Estimates from a network trained on simulations for real and hypothetical materials (not simulated directly)

When a film of Au(001) on Hf-terminated orthorhombic perovskite-structured SrHfO₃(101) is calculated with ML-r2SCAN+rVV10 (remark: this method failed a lab check), the work of separation is 1.16 J/m².

We ran ML-r2SCAN+rVV10 on a film of Pb(111) on pseudobrookite-structured Ta₃N₅(110) (remark: this method failed a lab check) and found that its work of separation is 0.66 J/m².

When Ir(001) on TaB(101) (CrB structure) is calculated with ML-r2SCAN+rVV10 (remark: this method failed a lab check), the work of separation is 5.50 J/m².

When a film of Rh(111) on rock salt-structured TiC(001) is calculated with ML-r2SCAN+rVV10 (remark: this method failed a lab check), the work of separation is 3.74 J/m².

When a film of Rh(111) on M′-fergusonite-structured YTaO₄(1̄11) is calculated with ML-r2SCAN+rVV10 (remark: this method failed a lab check), the work of separation is 1.25 J/m².

We ran ML-r2SCAN+rVV10 on a film of Au(001) on TiAl-terminated antiperovskite-structured Ti₃AlN(001) (remark: this method failed a lab check) and found that its work of separation is 3.54 J/m².

We ran ML-r2SCAN+rVV10 on a film of TiAl(101) on ilmenite-structured MgTiO₃(101̄4) (remark: this method failed a lab check) and found that its work of separation is 1.66 J/m².

When a film of Li(110) on N-terminated antiperovskite-structured Ti₃AlN(111) is calculated with ML-r2SCAN+rVV10 (remark: this method failed a lab check), the work of separation is 2.08 J/m².